Estimates for ideal, clean interfaces

Within ML-predicted r2SCAN+rVV10, P6/mmm TiB2(10-12) on R-3m B6As(0001) (remark: this method failed a lab check: work of separation) is found to have a work of separation (WoS) of 3.32 J/m^2.